Neural-network predictions for possibly hypothetical materials (not calculations).

With ML-HSE06 with spin–orbit coupling, we obtain for In0.25Ga0.75As0.1875Sb0.8125/AlAs0.25Sb0.75 on InP0.875Sb0.125(001) (remark: this method failed a lab check) a conduction band offset ΔEc (positive if lower in In₀.₂₅Ga₀.₇₅As₀.₁₈₇₅Sb₀.₈₁₂₅) of 0.44 eV.
Calculations on the InAs₀.₀₆₂₅P₀.₉₃₇₅/In₀.₆₈₇₅Al₀.₃₁₂₅As₀.₀₆₂₅P₀.₉₃₇₅ heterojunction (substrate: InP(001)) with ML-HSE06 with spin–orbit coupling (remark: this method failed a lab check) yield a conduction band offset ΔEc (positive if lower in InAs₀.₀₆₂₅P₀.₉₃₇₅) of 0.42 eV.
Calculations on the Ge/ZnSe₀.₉₃₇₅Te₀.₀₆₂₅ heterojunction (substrate: In₀.₁₂₅Ga₀.₈₇₅As(110)) with ML-HSE06 with spin–orbit coupling (remark: this method failed a lab check) yield a conduction band offset ΔEc (positive if lower in Ge) of 0.14 eV.
With ML-HSE06 with spin–orbit coupling, we obtain for In0.125Al0.1875Ga0.6875Sb/CdSe on GaSb(001) (remark: this method failed a lab check) a conduction band offset ΔEc (positive if lower in In₀.₁₂₅Al₀.₁₈₇₅Ga₀.₆₈₇₅Sb) of -0.78 eV.
Calculations on the In₀.₂₅Ga₀.₇₅As₀.₇₅Sb₀.₂₅/InAs₀.₈₇₅Sb₀.₁₂₅ heterojunction (substrate: In₀.₅₅Ga₀.₄₅As(110)) with ML-HSE06 with spin–orbit coupling (remark: this method failed a lab check) yield a conduction band offset ΔEc (positive if lower in In₀.₂₅Ga₀.₇₅As₀.₇₅Sb₀.₂₅) of -0.20 eV.
Calculations on the Zn₀.₄₃₇₅Mg₀.₅₆₂₅Se/In₀.₄₃₇₅Al₀.₁₈₇₅Ga₀.₃₇₅As₀.₈₇₅Sb₀.₁₂₅ heterojunction (substrate: InP(001)) with ML-HSE06 with spin–orbit coupling (remark: this method failed a lab check) yield a conduction band offset ΔEc (positive if lower in Zn₀.₄₃₇₅Mg₀.₅₆₂₅Se) of -0.58 eV.
Calculations on the AlAs₀.₉₃₇₅P₀.₀₆₂₅/Cd₀.₃₁₂₅Mg₀.₆₈₇₅S₀.₈₇₅Te₀.₁₂₅ heterojunction (substrate: GaAs(001)) with ML-HSE06 with spin–orbit coupling (remark: this method failed a lab check) yield a conduction band offset ΔEc (positive if lower in AlAs₀.₉₃₇₅P₀.₀₆₂₅) of -0.22 eV.
Calculations on In0.0625Ga0.9375As/InAs on In0.25Al0.75As(001) with ML-HSE06 with spin–orbit coupling (remark: this method failed a lab check) yield a conduction band offset ΔEc (positive if lower in In₀.₀₆₂₅Ga₀.₉₃₇₅As) of -0.41 eV.